Approximate values: calculated results with some random noise added.

In this work, the vacancy formation energy (VFE) for V_Ta-mediated Co_Ta diffusion in bcc Ta at the approximate DFT-r2SCAN level is 3.5 eV.
In the approximate DFT-HSE06 description of As hopping between interstitial positions in rocksalt MgO (-1 charge state), the migration barrier in all three dimensions is 0.9 eV.
The approximate DFT-HSE06 value of the E_bind (isolated defects minus complex) for F_i[-1] + F_i[-1] -> (F_i-F_i)[-2] for a F interstitial defect neighboring a F interstitial defect (F_i–F_i) in bixbyite In2O3 (remark: F_i–F_i can rearrange into a lower defect; F_i can rearrange into a lower defect) is -0.05 eV.
The approximate DFT-r2SCAN result for the highest transition-state energy among solute hops of Ca migration by the vacancy mechanism in InP (F-43m, zinc-blende, on In's site, paired with a vacancy of In, charge -4) (remark: The guest and the vacancy have formal charges of one sign, so they may repel, and be kept together only by the definition) is about 0.19 eV.
Here the hole barrier from ScAlO3 into BN for orthorhombic ScAlO3(110)/hexagonal BN(0001) is given by approximate r²SCAN+rVV10 with HSE06 band edges as about 0.18 eV.
Evaluating the n-SBH change for the indium dopant replacing silicon at site 2 of atomic plane 4 (coordinated by 4 Si) at the interface between silicon and amorphous Ti0.50Si0.50, sample 3 with approximate r²SCAN (VASP, relaxed) gives 0.51 eV.
Estimated trap level Et − Ev (0/-1) for O-site N neighboring Hf-site W (NO–WHf) in ordered Hf0.5Zr0.5O2 (No. 7, an ordered alloy) (remark: a level of N_O–W_Hf may be missing) (approximate DFT-r2SCAN): about 3.2 eV.
For orthorhombic Au2O3(010)/cubic RbCaF3(110), the electron barrier from RbCaF3 into Au2O3 expected from approximate r²SCAN+rVV10 with HSE06 band edges is -2.86 eV.
For V_Ir-mediated Al_Ir diffusion in fcc Ir, we find the approximate DFT-r2SCAN impurity-vacancy binding energy (positive for attraction) to be about 0.00 eV.
The table lists the approximate r²SCAN+rVV10 with HSE06 band edges hole barrier from GeS into In2Se3-oct for In2Se3-oct on GeS (remark: unreliable, as it has next to no gap; this method failed a lab check: barrier for holes) as about 1.27 eV.
